Surrogate-model predictions

* orthorhombic silver copper sulfide (001)/hexagonal magnesium telluride (101̄0) interface: surrogate r²SCAN+rVV10 work per unit area to separate the interface into two free surfaces 0.83 J m-2
* cubic ytterbium(111)/cubic cesium lead fluoride (110) interface: surrogate r²SCAN+rVV10 (remark: this method failed a lab check: work of separation) work per unit area to separate the interface into two free surfaces 1.18 J m-2
* orthorhombic Pt₂Ge₃(001)/cubic cobalt(111) interface: surrogate r²SCAN+rVV10 work per unit area to separate the interface into two free surfaces 2.98 J m-2
* orthorhombic titanium monosilicide (001)/cubic YMg(100) interface: surrogate r²SCAN+rVV10 work per unit area to separate the interface into two free surfaces 2.47 J m-2
* orthorhombic dicalcium silicide (001)/monoclinic LiTa₃O₈(110) interface: surrogate r²SCAN+rVV10 work per unit area to separate the interface into two free surfaces 1.54 J m-2
* orthorhombic zirconium pentatelluride (021)/hexagonal titanium(0001) interface: surrogate r²SCAN+rVV10 work per unit area to separate the interface into two free surfaces 2.54 J m-2
* tetragonal ditungsten boride (001)/hexagonal nickel nitride (0001) interface: surrogate r²SCAN+rVV10 work per unit area to separate the interface into two free surfaces 5.59 J m-2
* cubic aluminum(100)/cubic NdMg₂(100) interface: surrogate r²SCAN+rVV10 work per unit area to separate the interface into two free surfaces 2.07 J m-2
* cubic lanthanum monotelluride (100)/cubic ScAuSn(100) interface: surrogate r²SCAN+rVV10 (remark: this method failed a lab check: work of separation) work per unit area to separate the interface into two free surfaces 1.58 J m-2
* tin selenide (100) (Pnma)/hexagonal SrIn₂P₂(101̄0) interface: surrogate r²SCAN+rVV10 work per unit area to separate the interface into two free surfaces 0.45 J m-2
* silica(001) (I4̄2d)/monoclinic LiTa₃O₈(010) interface: surrogate r²SCAN+rVV10 work per unit area to separate the interface into two free surfaces 2.01 J m-2
* P-3m1 La2O2S(01-11) on P-3m1 CaI2(0001): surrogate r²SCAN+rVV10 work per unit area to separate the interface into two free surfaces 0.24 J m-2